# Estimates from a network trained on simulations (not simulated directly)

We ran ML-r2SCAN on tetragonal CaSr4B2O8 in I4/mmm, No. 139 and found that its electron density of states mass is 0.56 m_e. When glassy Sn0.89In0.07Zn0.04O1.925 is calculated with ML-r2SCAN+rVV10 (remark: a learned potential made the glass), the mean bond length is 2.073 Å. We ran ML-r2SCAN+U on cubic NiNa6Br8 in Fm-3m, No. 225 and found that its distance to the next conduction band of its spin is 0.02 eV. When orthorhombic Pd11Ni6La5 in Cmmm, No. 65 is calculated with ML-r2SCAN, the interband ε2 (1 eV) is 34.8. We ran ML-r2SCAN+rVV10 on glassy Al2O3-SrO (molar ratio 88.7:11.3) (remark: a learned potential made the glass) and found that its mean bond length is 1.882 Å. We ran ML-HSE06+SOC on the Al0.9375Ga0.0625N–In0.25Al0.75N heterointerface, (0001) orientation, at the in-plane lattice constant of Mg0.25Zn0.75O and found that its estimated first layer's gap is 4.50 eV. When Nd4Hf3O12 in R-3 (at 300 K) is calculated with ML-r2SCAN, the four phonon percent of heat carrying phonons scattering is 13.5. When La4OCl6 in P63mc is calculated with ML-r2SCAN, the highest phonon frequency is 387 cm-1.